Estimates for ideal, clean interfaces

When NbIr(100)/CuGaSe$_2$(110) is calculated with ML-predicted r²SCAN+rVV10 (remark: this method failed a lab check: work of separation), the work of separation is 2.67 J/m². We ran ML-predicted r²SCAN+rVV10 on Al(001) on top of N-terminated tungsten carbide-structured TaN(10−12) (remark: this method has passed no lab check, and failed one on pairs that react) and found that its work of separation is 2.56 J/m². When Ga(010) on top of tetragonal zirconia-structured HfO$_2$(001) is calculated with ML-predicted r²SCAN+rVV10 (remark: this method failed a lab check: a work of adhesion's change between two substrates), the work of separation is 0.9 J/m². When Fm-3m Rh(100) on Pnma CsPbBr3(010) is calculated with ML-predicted r²SCAN+rVV10 (remark: this method failed a lab check: work of separation), the work of separation is 1.28 J/m². We ran ML-predicted r²SCAN+rVV10 on TbMg(100)/MgCu$_2$(100) and found that its work of separation is 2.47 J/m². We ran ML-predicted r²SCAN+rVV10 on hexagonal NbN(10-11)/Si(111) (remark: this method failed a lab check: work of separation) and found that its work of separation is 2.99 J/m². When Mo$_2$B(001)/Ba$_2$NF(10-14) is calculated with ML-predicted r²SCAN+rVV10 (remark: this method failed a lab check: work of separation), the work of separation is 1.95 J/m². When NiSi$_2$(111)/Sc$_3$InN(100) is calculated with ML-predicted r²SCAN+rVV10, the work of separation is 2.77 J/m². When Sc$_2$C(01-11)/Dy(0001) is calculated with ML-predicted r²SCAN+rVV10, the work of separation is 2.21 J/m². We ran ML-predicted r²SCAN+rVV10 on FePt(101)/ScNiSb(110) (remark: this method failed a lab check: work of separation) and found that its work of separation is 2.78 J/m². When P3121 BiPO4(10-10) on F-43m ScPtSb(110) is calculated with ML-predicted r²SCAN+rVV10, the work of separation is 1.59 J/m². When Pm-3m LaMg(100) on P-3m1 Ta2C(01-11) is calculated with ML-predicted r²SCAN+rVV10, the work of separation is 2.23 J/m².